| Compound | Symmetry | Method | Valence-band spin splitting Δv [meV] |
|---|---|---|---|
| SrLaCsO3 | P21/m | ML-r2SCAN with spin–orbit coupling | 0.0 |
| SnSbS2Cl | P21/m | ML-r2SCAN with spin–orbit coupling | 0.0 |
| CsLi2Tl2AgBi3Cl16 | Fdd2 | ML-r2SCAN with spin–orbit coupling | 3.0 |
| K6Br5Cl | C2/m | ML-r2SCAN with spin–orbit coupling | 0.0 |
| Ge24H32Cl6O2S4 | P-1 | ML-r2SCAN with spin–orbit coupling | 0.0 |
| BiRbK2Br6 | P21/c | ML-r2SCAN with spin–orbit coupling | 0.0 |
| HgK4I6 | P4/mnc | ML-r2SCAN with spin–orbit coupling | 0.0 |
| C6H15BaO13S3 | P-1 | ML-r2SCAN with spin–orbit coupling | 0.0 |
| Zn3CaBa2S6 | Pbcn | ML-r2SCAN with spin–orbit coupling | 0.0 |
| Bi2K7C3S3N2O7 | P21 | ML-r2SCAN with spin–orbit coupling | 2.1 |
| Tl2AgSbCl6 | Fm-3m | ML-r2SCAN with spin–orbit coupling | 0.0 |
| PbTe6O13 | R-3 | ML-r2SCAN with spin–orbit coupling | 0.0 |
| Sr6AgSbO17 | Pnma | ML-r2SCAN with spin–orbit coupling | 0.0 |
| KIO2F2 (potassium difluorodioxoiodate) | Cmcm | ML-r2SCAN with spin–orbit coupling | 0.0 |
| MnSr2Te3 | Pnma | ML-r2SCAN with spin–orbit coupling | 0.0 |
| HgCs2GeTe4 | Fddd | ML-r2SCAN with spin–orbit coupling | 0.0 |
| CdK3SbBr8 | I4/mcm | ML-r2SCAN with spin–orbit coupling | 0.0 |
| BiP3O9 (bismuth metaphosphate) | C2221 | ML-r2SCAN with spin–orbit coupling | 0.7 |
| HfZr7S4N8 | Pmc21 | ML-r2SCAN with spin–orbit coupling | 0.0 |
| Cs6I5F | C2/m | ML-r2SCAN with spin–orbit coupling | 0.0 |
| CaAgO2 | C2/m | ML-r2SCAN with spin–orbit coupling | 0.0 |
| CsLuZnTe3 | Cmcm | ML-r2SCAN with spin–orbit coupling | 0.0 |
| Ba4SbAs7S24 | Cc | ML-r2SCAN with spin–orbit coupling | 0.7 |
| UCa2Cs2S6 | C2/m | ML-r2SCAN with spin–orbit coupling | 0.0 |
| AgZnPO4 | I-4 | ML-r2SCAN with spin–orbit coupling | 37.7 |
| C17H13PO3 | P-1 | ML-r2SCAN with spin–orbit coupling | 0.0 |
| AlPaSc2Sb2O13 | P-1 | ML-r2SCAN with spin–orbit coupling | 0.0 |
| ZnAl2O7B2 | R32 | ML-r2SCAN with spin–orbit coupling | 0.0 |
| IrCoNb2Si2 | Pm | ML-r2SCAN with spin–orbit coupling | 0.1 |
| GaCuF6 | R-3 | ML-r2SCAN with spin–orbit coupling | 0.0 |
| C14H10IN | Cc | ML-r2SCAN with spin–orbit coupling | 4.8 |
| Zr2HfRb6Br3F15 | Pnma | ML-r2SCAN with spin–orbit coupling | 0.0 |